# Estimates from a network trained on simulations for known or invented materials

- GaBi2Na (space group P4/mmm): ML-r²SCAN total magnetic moment per atom 0.000 μ_B/atom
- Ti3NpC (space group Cmcm): ML-r²SCAN ν 0.259
- Pd5Ni4ZrCa6Sr4 (space group C2): ML-r²SCAN interband ε_2 at 1.5 eV 18.2
- PtRu3Sc4 (space group R-3m): ML-r²SCAN real part of the relative permittivity at 633 nm -0.5